# Machine-learning estimates (not simulated directly)

ML-r2SCAN+rVV10 gives Re(0001)/PbF2(111) (remark: this method failed a lab check) a work of separation of 0.89 J/m².

ML-r2SCAN meta-GGA gives B2O3-HfO2-ZrO2-SiO2 glass (31 mol% ZrO2, 19 mol% B2O3 and 15.5 mol% SiO2, balance HfO2) (remark: a learned potential made the glass) a static dielectric constant of 12.1.

ML-r2SCAN meta-GGA gives amorphous Al41Mg25Fe20Zr14 oxide (remark: a learned potential made the glass) a static dielectric constant of 12.1.

ML-r2SCAN meta-GGA gives amorphous Si64B36 oxynitride with 33% N (remark: a learned potential made the glass) a static dielectric constant of 4.67.

ML-r2SCAN meta-GGA predicts that intermetallic VFe8Ru8W(12-32) surface (space group R-3) has a work function of 4.45 eV.

ML-PBEsol+SOC gives sodium indium arsenide (NaIn4As3) (space group R-3m) a resistivity at 300 K of 81 μΩ cm.

ML-r2SCAN+rVV10 with HSE06 band edges gives Sn(100)/ML ZrS3 (remark: this method failed a lab check) an electron barrier of 0.11 eV.

ML-r2SCAN with HSE06 band edges gives V(P) in thallium dihydrogen phosphate (space group P-1) (in the growth that favours it most) (remark: further charges may be stable) a formation energy with Fermi level in mid gap of 3.45 eV.

ML-r2SCAN meta-GGA predicts that AgSc2Rh (space group Cmcm) has a predicted band gap of 0.00 eV.

ML-DFT (PBEsol) gives B2Ag(10-10) surface (space group P6/mmm) a work function of 4.60 eV.

ML-r2SCAN+rVV10 gives sodium lithium zinc chloride (NaLiZn2Cl6) (space group C2/c) an electron effective mass of 0.48 m_e.

ML-r2SCAN, quasi-harmonic to first order gives LaAl3Te6 (space group P-31c) a mean linear thermal expansion at 300 K by r2SCAN of 11.6 10⁻⁶/K.

ML-r2SCAN+rVV10 predicts that As42Ge27Te31 glass (remark: a learned potential made the glass) has a Young's modulus of 27.5 GPa.

ML-r2SCAN+rVV10 gives barium calcium arsenide (BaCaAs2) (space group P-62m) a shear modulus of 23.8 GPa.

ML-r2SCAN meta-GGA gives the (211) face of scandium nickel germanide (Sc4Ni7Ge6) (space group Im-3m) a work function of 4.04 eV.

ML-HSE06 hybrid DFT predicts that Eu on Sr's site in Sr2GaGeN (space group P21/m) (remark: further charges may be stable) has a transition level above valence band (+1/0) of 0.12 eV.